Machine-learning estimates, not calculations

{"compound": "α-Al2O3", "system": "Fe–W complex (Fe(i)–W(Al))", "method": "ML-DFT-HSE06", "pair binding energy (positive = bound) for (W(Al)-Fe(i))[+3] formed from W(Al)[+2] + Fe(i)[+1] [eV]": -0.43}
{"compound": "InGaZnO4", "space_group": "P2/m", "system": "Ga on Zn's site next to interstitial Mn, an ordered alloy", "method": "ML-DFT-HSE06", "pair binding energy (positive = bound) for (Ga(Zn)-Mn(i))[+2] formed from Ga(Zn)[+1] + Mn(i)[+1] [eV]": -0.34}
{"compound": "ceria (CeO2)", "system": "Y–Li complex (Y(Ce)–Li(Ce))", "method": "estimated DFT-HSE06", "remark": "shallow levels aren't counted", "(-2/-4) level relative to the valence band maximum [eV]": 1.73}
{"compound": "C", "space_group": "Fd-3m", "system": "P on C's site next to Sc on C's site", "method": "ML-estimated DFT-HSE06", "remark": "shallow levels aren't counted", "(+2/+1) level relative to the valence band maximum [eV]": 0.53}
{"compound": "zinc-blende GaAs", "space_group": "F-43m", "system": "Li on Ga's site next to Si on Ga's site", "method": "ML-DFT-HSE06", "pair binding energy (positive = bound) for (Li(Ga)-Si(Ga))[0] formed from Li(Ga)[-1] + Si(Ga)[+1] [eV]": 0.42}
{"compound": "HfO2", "space_group": "Pca21", "system": "C on Hf's site next to interstitial Cr", "method": "surrogate DFT-HSE06", "pair binding energy (positive = bound) for (C(Hf)-Cr(i))[+2] formed from C(Hf)[0] + Cr(i)[+2] [eV]": 2.12}
{"compound": "wurtzite BeO", "space_group": "P63mc", "system": "Cd on Be's site next to Fe on Be's site", "method": "ML-estimated DFT-HSE06", "pair binding energy (positive = bound) for (Cd(Be)-Fe(Be))[+1] formed from Cd(Be)[0] + Fe(Be)[+1] [eV]": 0.17}
{"compound": "wurtzite GaN", "system": "vacancy–Nb complex (V(Ga)–Nb(Ga))", "method": "ML-estimated DFT-HSE06", "remark": "shallow levels aren't counted", "(+2/+1) level relative to the valence band maximum [eV]": 0.32}
{"compound": "cubic ZnTe", "system": "Li–As complex (Li(Zn)–As(Te))", "method": "surrogate DFT-HSE06", "pair binding energy (positive = bound) for Fermi level in the middle of the gap [eV]": -0.33}
{"compound": "tetragonal SnO", "system": "Y–Al complex (Y(Sn)–Al(Sn))", "method": "estimated DFT-HSE06", "pair binding energy (positive = bound) for (Al(Sn)-Y(Sn))[+1] formed from Al(Sn)[0] + Y(Sn)[+1] [eV]": 0.1}
{"compound": "4H-SiC", "system": "Te–As complex (Te(C)–As(Si))", "method": "ML-estimated DFT-HSE06", "remark": "shallow levels aren't counted", "(+1/0) level's depth below the conduction band minimum [eV]": 0.11}
{"compound": "rutile GeO2", "system": "H–C complex (H(i)–C(O))", "method": "estimated DFT-HSE06", "remark": "shallow levels aren't counted", "(+7/+5) level's depth below the conduction band minimum [eV]": 3.29}